Estimated by a model fitted to DFT

Crystal & Space group & Case & Functional & Pairing energy for neutral pair from neutral constituents (> 0 is attractive) [eV] \\
\hline
β-Si3N4 & #176 & Li–Be complex (Li_i–Be_i) & estimated HSE06 hybrid DFT & 1.18 \\
m-HfO2 & - & C–Li complex (C_i–Li_Hf) & surrogate HSE06 hybrid DFT & 7.93 \\